Estimates, from a fitted model

# ML-estimated melting point T_m [K]; ML-estimated average volume per atom [Å³/atom]
bromine(I) chloride = 219 31
copper(II) titanate (No. 51) = 1668 11.2
DyK3Cl6 (No. 225) = 1023 31
CoTc2 = 1777 13.2
GdHg2 = 1275 24
Cs2Ru2PdBr12 = 595 32
Cl4S (C2/c) = 261 28
NaV4Cr = 1423 15.5